The numbers that follow are not calculations or measurements: all are machine-learned estimates of what the specified method would give. Some random noise has been added.

Method: surrogate DFT-HSE06; property: sequential binding energy (energy with which the preformed neutral cluster holds one further neutral interstitial); structure: a cluster of two Ge substituted next to a vacancy in elemental silicon (Si) with ruthenium at an interstitial site attached; value: 3.9 eV.
What does surrogate DFT-HSE06 give for the binding energy (energy released on pairing) for neutral pair from neutral constituents of Ni_i-Hf_Si in zinc-blende Si0.5Ge0.5 (F-43m, No. 216, long-range-ordered alloy)? 0.7 eV.
Q: What is the surrogate DFT-r2SCAN interface segregation energy (referenced to the dopant inside the semiconductor, negative if the best interface site attracts it) for an interstitial aluminum atom at the platinum monogermanide/silicon(100) interface (remark: an idealized interface)? A: -2.9 eV.
Note on the Hf5Ge3 (Mn5Si3 type)/silicon(100) interface with one iron atom in an interstitial position (remark: an idealized interface): dopant segregation energy (best interface site relative to the semiconductor interior, negative if the interface is preferred) with surrogate DFT-r2SCAN is -2.50 eV.
The surrogate DFT-r2SCAN result for the relaxed work of adhesion of the ruthenium(0001)-on-tin dioxide (110) interface carrying carbon at a coverage of 0.60 ML (remark: not checked against measurements) is 1.5 J/m^2.
Note on As on Si's site next to Li on Ge's site in zinc-blende SiGe (F-43m, an ordered alloy): E_bind (neutral defects, > 0 is attractive) with surrogate DFT-HSE06 is 2.39 eV.
The surrogate r2SCAN+rVV10 data give the interfacial work of separation (both surfaces relaxed, impurity retained by the one that binds it more strongly) for the silver(111)-on-ditungsten carbide (101) interface carrying chlorine impurities at 1.1e15 cm⁻² (remark: this method has passed no lab check, and failed one on pairs that react) as about 0.9 J/m^2.
In the case of a single ruthenium interstitial placed at the vanadium disilicide-on-SiGe(100) interface (remark: an idealized interface), the segregation energy (energy change on moving the dopant from inside the semiconductor to its most stable interface site) from surrogate DFT-r2SCAN is -2.7 eV.
According to surrogate r2SCAN+rVV10, the separation energy per unit area (after relaxation, impurity kept on the side that minimizes the energy) for lead fluoride (111) coated with vanadium(110), with 1.2e15 sulfur atoms per square centimetre at the boundary (remark: this method failed a lab check: a work of adhesion's change between two substrates) equals 0.4 J/m^2.
Our surrogate DFT-HSE06 estimate of the pair binding energy for neutral defects (> 0 is attractive) for a germanium vacancy next to a barium-on-silicon substitution in zinc-blende SiGe (F-43m, compositionally ordered alloy) is 2.6 eV.
Entry for interstitial copper bound to a single Al4V defect in Ge: surrogate DFT-HSE06 trapping energy (energy released when the neutral cluster binds one more neutral interstitial) = 2.1 eV.
What does surrogate DFT-r2SCAN give for the interfacial dopant segregation energy of the sodium/silicon(110) heterointerface hosting the cobalt interstitial (remark: an idealized interface)? about -1.8 eV.
Going by surrogate DFT-r2SCAN, the dopant segregation energy (positive if the dopant prefers the semiconductor interior to every interface site) for an interface between WIr and SiGe(100) containing the F_i defect (remark: an idealized interface) should be -1.3 eV.
Turning to the Zn_i defect at the interface of a-AlO1.29N0.14 on silicon(100) (remark: an idealized interface; a learned potential made the glass), the surrogate DFT-r2SCAN segregation energy per atom (most stable interface position minus a position inside the semiconductor) amounts to -0.5 eV.
Evaluating the pair binding energy (positive = bound) for neutral pair from neutral constituents for the scandium-vacancy pair (Sc(i)–Va(Te)) in cubic ZnTe (zinc telluride) (F-43m) with surrogate DFT-HSE06 gives 1.8 eV.
For a tungsten interstitial neighboring boron substituting for germanium in zinc-blende Si₀.₅Ge₀.₅ (an ordered alloy), the E_bind for neutral pair from neutral constituents (positive = bound) expected from surrogate DFT-HSE06 is 1.0 eV.
What does surrogate r2SCAN+rVV10 give for the relaxed work of adhesion of the ruthenium(0001)/molybdenum dioxide (100) junction incorporating 11.0 atoms/nm² of fluorine (remark: this method has passed no lab check, and failed one on pairs that react)? 1.2 J/m^2.
In surrogate r2SCAN+rVV10, the work of separation associated with the rhenium(0001)/dimolybdenum nitride (001) interface with an amount of silicon equivalent to 1/3 ML (remark: this method has passed no lab check, and failed one on pairs that react) is 3.7 J/m^2.
